Neural-network predictions for materials that may not exist (not first-principles results)

SrCa3MgO5 [No. 71] | ML-DFT-r2SCAN | estimated band gap Eg: 4.0 eV
hexagonal NbSe2(0001) on top of monoclinic AlGa3N4(010) [wurtzite (11-20)] | ML-r²SCAN+rVV10 with HSE06 band edges (remark: this method failed a lab check) | barrier height ΦBn: 2.7 eV
Na6MgCl8 [No. 225] | ML-r²SCAN and r²SCAN+rVV10 | high-frequency dielectric constant: 2.4
iron-silicon-boron amorphous alloy (68 at.% Fe, 8 at.% Si and 24 at.% B) | ML-DFT-r2SCAN (remark: a learned potential made the glass; the modulus is about 15% above a fully relaxed glass's) | elastic modulus (E): 191 GPa
Ba2Pd2As [C2/m], (40-1) surface | ML-r²SCAN+rVV10 | vacuum work function: 2.7 eV
Y2AuGa [No. 38] | ML-DFT-PBEsol | formation energy per atom: -0.8 eV per atom
PrAl7P8 [No. 119] | ML-r²SCAN+rVV10 | formation energy per atom: -0.7 eV per atom
AlP(001) with a Mo3Os overlayer | ML-r²SCAN with HSE06 band edges (remark: this method failed a lab check) | barrier height ΦBn: 0.7 eV